Estimated by a model fitted to DFT

NbGe2(0001)/NiTiO3(0001) interface / ML-r²SCAN+rVV10 (remark: this method failed a lab check: work of separation) / ideal work of separation (W_sep): 1.8 J m⁻²
CuAu(001)/HfN(100) interface / ML-r²SCAN+rVV10 / ideal work of separation (W_sep): 2.5 J m⁻²
Pm-3m YbPd(111) on Fd-3m ZrMo2(111) / ML-r²SCAN+rVV10 / ideal work of separation (W_sep): 3.7 J m⁻²
VNi3(101)/CdTe(110) interface / ML-r²SCAN+rVV10 (remark: this method failed a lab check: work of separation) / ideal work of separation (W_sep): 2.2 J m⁻²
I4/mcm Zr2Si(001) on Fm-3m Co2MnAl(110) / ML-r²SCAN+rVV10 / ideal work of separation (W_sep): 3.8 J m⁻²
Er(0001)/LuIr2(111) interface / ML-r²SCAN+rVV10 / ideal work of separation (W_sep): 4.4 J m⁻²
ZrRh3(111)/SrAg5(0001) interface / ML-r²SCAN+rVV10 / ideal work of separation (W_sep): 2.9 J m⁻²
YP(100)/VTc(100) interface / ML-r²SCAN+rVV10 / ideal work of separation (W_sep): 2.9 J m⁻²
RuAl(110)/Ho(10-11) interface / ML-r²SCAN+rVV10 / ideal work of separation (W_sep): 3.5 J m⁻²
Nb3B4(001)/Ca2ZnN2(001) interface / ML-r²SCAN+rVV10 (remark: this method failed a lab check: work of separation) / ideal work of separation (W_sep): 1.6 J m⁻²
Pm-3m TiTc(110) on Fm-3m HfO2(110) / ML-r²SCAN+rVV10 (remark: this method failed a lab check: work of separation) / ideal work of separation (W_sep): 2.1 J m⁻²
Al(100)/Nb(110) interface / ML-r²SCAN+rVV10 / ideal work of separation (W_sep): 4.1 J m⁻²